AgAu3NbSi3Sr3 [P1] by ML-r2SCAN => rigidity modulus 32.1 GPa
ScZn2B3Se8 [P-1] by ML-r2SCAN+rVV10 => rigidity modulus 23.5 GPa
Ga2C5 [C2/m] by ML-r2SCAN => rigidity modulus 53 GPa
La2Ti3Ga2NiO13 [C2/m] by ML-r2SCAN+U => rigidity modulus 82 GPa
Mg2NbGe [Fm-3m] by ML-r2SCAN => rigidity modulus 33.9 GPa
CInTiV [P-6m2] by ML-r2SCAN => rigidity modulus 104 GPa
Ag2Ge3Pt2RhSc8 [I-4m2] by ML-r2SCAN => rigidity modulus 42.3 GPa
Mg4Ti5 [P6_3/mcm] by ML-PBEsol => rigidity modulus 34.1 GPa
KO6Sn2 [P4mm] by ML-r2SCAN => rigidity modulus 42.8 GPa
Ce2Gd2Mn2Ra2S5Se5 [P2_1] by ML-r2SCAN => rigidity modulus 27.3 GPa
Fe4P4Ti5 [R3m] by ML-r2SCAN => rigidity modulus 114 GPa
O5TeTi [C2/c] by ML-r2SCAN+rVV10 => rigidity modulus 106 GPa
Cu2Pb3S6Sn [Fdd2] by ML-r2SCAN => rigidity modulus 20.5 GPa
Au2InSb [Pm] by ML-r2SCAN => rigidity modulus 18.5 GPa
HgPd3 [I4/mmm] by ML-r2SCAN+D4 => rigidity modulus 41.6 GPa
HfPt4Rh [C2/m] by ML-r2SCAN => rigidity modulus 96 GPa
As2GeSY4 [P2/m] by ML-LDA => rigidity modulus 54 GPa
Lu16O16Se7Te [C2/m] by ML-r2SCAN => rigidity modulus 54 GPa
CuIn5Sr [P-1] by ML-r2SCAN => rigidity modulus 18.5 GPa
BCo6Mg4 [P6_3/mmc] by ML-r2SCAN => rigidity modulus 51 GPa
Sb4TeS2 [R-3m] by ML-r2SCAN+D4 => rigidity modulus 19.4 GPa
Li4P4Sr3 [Immm] by ML-r2SCAN => rigidity modulus 39.1 GPa
FeGa5Mo [P4/mmm] by ML-r2SCAN => rigidity modulus 58 GPa
CeLaN2 [R-3m] by ML-r2SCAN => rigidity modulus 72 GPa